Surrogate-model predictions for possibly hypothetical materials

| Crystal | Symmetry | System | Method | Remark | Result |
|---|---|---|---|---|---|
| Ra₂S | P3̄m1 | - | ML-r2SCAN+rVV10 | - | α_V/3 at 300 K 17 10⁻⁶/K |
| InAs(100) covered by SrSi | - | - | ML-DFT-r2SCAN | - | interfacial energy γ -0.7 J m-2 |
| Nb₄O₅(100) [P4₂/nmc]/Al₆Ge₅(101̄1) [R3̄c] | - | - | ML-r2SCAN+rVV10 with HSE06 band edges | this method failed a lab check | electron injection barrier 0.5 eV |
| MgCu₇O₁₂ | Im3̄ | (110) surface plane | ML-DFT-r2SCAN | - | adsorption energy of OH calculated with the r²SCAN functional 0.8 eV |
| Li2Ga2Te3Se | C2 | at 300 K | ML-r2SCAN+rVV10 | - | isotopically pure lattice thermal conductivity 5 W/(m K) |
| Cmce CoGe2(201) on P63/mmc Ti2GaC(0001) | - | - | ML-r2SCAN+rVV10 | this method failed a lab check | work per unit area to separate the interface into two free surfaces 4.2 J m-2 |
| Zr₂Sb₁₀Mo₃ | C2/m | (201) surface plane | ML-DFT-PBEsol | - | surface energy per unit area 1.0 J m-2 |
| Na₁₄MgNiO₉ | P1̄ | temp. 300 K | ML-r2SCAN+U | - | isotopically pure lattice thermal conductivity 2.5 W/(m K) |
| ErCaC₂ | P4/nmm | - | ML-r2SCAN, quasi-harmonic to first order | - | direction-averaged linear expansion coefficient α_L(300 K) computed with the r2SCAN functional 11 10⁻⁶/K |
| Hf₁₁H₁₃BrO₂S | Cc | - | ML-r2SCAN+rVV10 | - | predicted bandgap energy 0.0 eV |
| La4Ni2In5 | P2/m | - | ML-DFT-r2SCAN | - | ΔH_f -0.5 eV/atom |
| I-4 ZnIn2Te4(100) on P-4m2 HgCdTe2(001) [zincblende (100)] | - | - | ML-r2SCAN+rVV10 | this method failed a lab check | work per unit area to separate the interface into two free surfaces 0.2 J m-2 |
| Ga₂AsP(001) covered by Gd₅Si₃ | - | - | ML-r2SCAN with HSE06 band edges | this method failed a lab check; 4f levels left out | electron injection barrier 0.7 eV |
| Sr₃HfTa₄O₁₅ | Pc | (111) surface plane | ML-DFT-r2SCAN | - | surface energy per unit area 1.2 J m-2 |
| NaPrO2 | P21/c | O vacancy | ML-DFT-HSE06 | further charges may be stable; 4f levels left out | trap level E_t − E_v (0/−1) 4.7 eV |
| Mo₂N(001) [I4₁/amd]/Cu₂CdGeTe₄(001) [I4̄2m] | - | - | ML-r2SCAN+rVV10 with HSE06 band edges | this method failed a lab check | electron injection barrier 0.2 eV |